ML-HSE06 + spin-orbit coupling predicts that ZnTe/In₀.₁₈₇₅Al₀.₅₆₂₅Ga₀.₂₅As₀.₅₆₂₅Sb₀.₄₃₇₅ (substrate: GaSb(110)) (remark: this method failed a lab check) has a VBM of the first layer relative to the second layer of -0.31 eV.

ML-HSE06 + spin-orbit coupling gives GaAs0.75P0.25/Al0.125Ga0.875As0.25P0.75 on GaAs(001) (remark: this method failed a lab check) a VBM of the first layer relative to the second layer of 0.20 eV.

ML-HSE06 + spin-orbit coupling predicts that InₓGa₁₋ₓAs (x = 0.5625)/GaP (substrate: GaAs(001)) (remark: this method failed a lab check) has a VBM of the first layer relative to the second layer of 0.49 eV.

ML-HSE06 + spin-orbit coupling gives In₀.₁₈₇₅Al₀.₁₂₅Ga₀.₆₈₇₅As/In₀.₁₂₅Al₀.₈₇₅As₀.₉₃₇₅P₀.₀₆₂₅ (substrate: In₀.₂₅Ga₀.₇₅P(001)) (remark: this method failed a lab check) a VBM of the first layer relative to the second layer of 0.49 eV.

ML-HSE06 + spin-orbit coupling gives In₀.₁₈₇₅Al₀.₇₅Ga₀.₀₆₂₅As₀.₃₇₅P₀.₆₂₅/AlₓGa₁₋ₓAs (x = 0.9375) (substrate: GaAs(001)) (remark: this method failed a lab check) a VBM of the first layer relative to the second layer of -0.15 eV.

ML-HSE06 + spin-orbit coupling predicts that GaN/Mg0.1875Zn0.8125O on AlN(0001) (remark: this method failed a lab check) has a VBM of the first layer relative to the second layer of 0.07 eV.

ML-HSE06 + spin-orbit coupling predicts that Al₀.₄₃₇₅Ga₀.₅₆₂₅As₀.₀₆₂₅Sb₀.₉₃₇₅/Hg₀.₀₆₂₅Cd₀.₇₅Mg₀.₁₈₇₅Se (substrate: AlSb(001)) (remark: this method failed a lab check) has a VBM of the first layer relative to the second layer of 1.33 eV.

ML-HSE06 + spin-orbit coupling gives Zn0.5Cd0.5S/AlAs0.75Sb0.25 on GaAs(110) (remark: this method failed a lab check) a VBM of the first layer relative to the second layer of -1.64 eV.

ML-HSE06 + spin-orbit coupling predicts that GaAs₁₋ₓSbₓ (x = 0.0625)/GaAs (substrate: GaAs(110)) (remark: this method failed a lab check) has a VBM of the first layer relative to the second layer of 0.12 eV.

ML-HSE06 + spin-orbit coupling gives In₀.₈₁₂₅Ga₀.₁₈₇₅As₀.₈₇₅Sb₀.₁₂₅/InAs (substrate: InAs(001)) (remark: this method failed a lab check) a VBM of the first layer relative to the second layer of 0.14 eV.

ML-HSE06 + spin-orbit coupling gives HgₓCd₁₋ₓS (x = 0.4375)/InAs₁₋ₓPₓ (x = 0.875) (substrate: GaSb(001)) (remark: this method failed a lab check) a VBM of the first layer relative to the second layer of -0.52 eV.

ML-HSE06 + spin-orbit coupling gives AlAs₁₋ₓSbₓ (x = 0.9375)/InₓAl₁₋ₓSb (x = 0.375) (substrate: InP(110)) (remark: this method failed a lab check) a VBM of the first layer relative to the second layer of -0.34 eV.